ML-r2SCANh gives Ag2GeTeO6 (space group R3) (remark: without LO-TO splitting) a highest optical phonon frequency at Γ of 698 cm^-1.
ML-DFT (r2SCAN) predicts that Mg3Sc14O24 (space group Cm) (remark: without LO-TO splitting) has a highest optical phonon frequency at Γ of 685 cm^-1.
ML-r2SCAN+rVV10 gives MgLa3As2Br3O18 (space group P21/m) (remark: without LO-TO splitting) a highest optical phonon frequency at Γ of 940 cm^-1.
ML-r2SCAN+rVV10 predicts that BiScTe2S (space group P-1) (remark: without LO-TO splitting) has a highest optical phonon frequency at Γ of 304 cm^-1.